Estimates for ideal, clean interfaces

With surrogate r²SCAN+rVV10, we obtain for R-3m Y2C(0001) on Fd-3m Bi2Ru2O7(111) a work of separation of 5.47 J/m².